ML-r2SCAN gives tetragonal Rb₂TiZnO₄ (I4̄) a hole mass of 4.2 m_e.

ML-r²SCAN+rVV10 gives orthorhombic BeZn₂P₆ (Pna2₁) (remark: without LO-TO splitting) a highest zone-center phonon of 579 cm⁻¹.

an ML model of a dielectric-dependent hybrid + spin-orbit coupling predicts that the interface of Na₀.₅K₀.₅TaO₃ with YSc₀.₅Al₀.₅O₃, (001) orientation, at the in-plane lattice constant of CaHf₀.₇₅Ti₀.₂₅O₃ (remark: this method failed a lab check) has a hole barrier from the first layer into the second of -0.03 eV.

ML-r²SCAN+rVV10 gives Sb13Se27 (P21) a formation energy of -0.21 eV per atom.

ML-r²SCAN+rVV10 with HSE06 band edges gives Ti₃Al (202̄1) on top of LaBO₃ (100), lattice match 2 (remark: this method failed a lab check) an electron barrier of 1.91 eV.

ML-r2SCAN gives orthorhombic Mn₃Al₉GaPd (Pmma) a plasma frequency of 2.70 eV.

ML-r²SCAN+rVV10 gives CaLaCuTe2Se (Cmcm) an electron effective mass of 0.58 electron masses.

ML-r²SCAN+rVV10 with HSE06 band edges gives TiSi₂ (010) [Cmcm] on top of BeO₂H₂ (011) (remark: this method failed a lab check) an electron barrier of 1.89 eV.

ML-r²SCAN+rVV10 gives non-crystalline As₁₉Ge₂₃Se₅₈ (remark: a learned potential made the glass) a formation energy of -0.13 eV/atom.

ML-r²SCAN+rVV10 with HSE06 band edges gives monolayer PbI2 on Ni(100) (remark: this method failed a lab check) an electron barrier of 1.00 eV.

ML-r2SCAN predicts that La in Ti at 550 K has a free energy of segregation to grain boundaries of -0.44 eV.

ML-r²SCAN+rVV10 predicts that BaSnF₆ (101̄0) on a PdCu₃ (111) substrate (remark: this method failed a lab check) has a work of separation of 0.60 J/m².

ML-r2SCAN gives trigonal Sr₃Ga₂WO₈ (P3̄m1) a predicted band gap of 0.42 eV.

ML-r²SCAN+rVV10 predicts that non-crystalline SiO₂-Al₂O₃-Y₂O₃ (20.1 mol% Al₂O₃ and 9.7 mol% Y₂O₃, balance SiO₂) (remark: a learned potential made the glass) has a Young's modulus of 87 GPa.

ML-PBE0 gives tetragonal PbSiO₄ (I4₁/a) a static dielectric constant of 17.4.

ML-r2SCAN predicts that Al4SiAs2S (P-3m1) has a bulk modulus of 56 GPa.